Estimates from a network trained on simulations for known or invented materials.

compound & symmetry & functional & largest ω$_{LO}$ among the polar modes [cm-1] \\
\hline
CsTlWS$_4$ (cesium thallium tungsten sulfide) & P2$_1$/m & ML-r2SCAN+rVV10 and r2SCAN & 482 \\
SrAlH$_5$ (strontium aluminum hydride) & P2$_1$/c & ML-r2SCAN & 1692 \\